Compound  Symmetry  Functional  Result
Np3AsO9  Cc  ML-r2SCAN shifted to the HSE06 gap  efficiency of an ideal solar cell 0.5 μm thick by direct absorption 7.0 %
NaAgMgF6  P312  ML-r2SCAN shifted to the HSE06 gap  birefringence at 589 nm 0.078
SrCdSeS  P21/m  ML-HSE06  estimated least direct gap with spin-orbit coupling 2.29 eV
K2TlPaS4  P2/m  ML-r2SCAN+rVV10 shifted to the HSE06 gap  direct absorption at 589 nm 0.1 per μm